Estimates, from a fitted model

# ML-estimated thermal conductivity k [W/(m K)]; ML-estimated bulk modulus B [GPa]
Co2O is 18.6 163
SrYbGe2Al2N5O2 is 4.73 130
Tl2.94Cu0.06SbS3 is 0.387 20.5
GePbO2 is 2.68 55
CdPbSO is 1.28 47.3
Cd0.4Ba0.6F2 (Fm-3m) is 1.95 61
Cd(CrTe2)2 is 2.19 59
CuLiS is 2.14 66
Nd4GaSbSe9 is 0.61 55
Nd5Cr2Te2 is 1.37 51
Ge0.94Ag0.06 is 14.2 64
Sr2TmNbO6 is 2.48 145
Gd3Sc5O12 is 3.64 167
beryllium arsenide (Ia-3) is 17.7 87
AgLiI2 is 0.388 20.4
Mg(AlTe2)2 is 2.26 32.2
SrSmO2 is 16.1 100
Lu3AuO6 is 3.37 169
Cd0.79Sr0.21F2 is 1.55 90
Sb2Te9Pd11 is 11.7 91
MgCuMo12O34 is 3.46 64
Zr2Fe2Se7 is 2.53 37.3
DyZn3Sb3 is 2.06 53
Na6AlV2InS11 is 0.95 28.0
MgBi is 16.2 35.3
Rb3LiSiO4 is 0.85 40.2
K5CuSb3 is 0.89 17.4
CsPd2Br5 is 0.84 12.7
La2Li0.2Cu0.8O4 is 2.84 123
BeSnP2 is 19.3 80
Dy7Ni2Te2 is 2.37 58
BeCuSb2Te5 is 1.19 33.0